Approximate values from a learned model for materials that may not exist (not first-principles results):

crystal	space group	theory	remark	result
RbYI4	#88	ML-r²SCAN	without LO-TO splitting	top optical phonon 169 cm-1
LaCd2GeSi	#107	ML-r²SCAN	-	estimated band gap 0.00 eV
a-Zn49Ti9Se42 (at.%)	-	ML-r2SCAN+rVV10	a learned potential made the glass	Young's modulus 49.1 GPa
Fdd2 Au2O3(010)/C2/m As2Te3(100) junction	-	ML-r2SCAN+rVV10	this method failed a lab check	work of separation 1.56 J/m²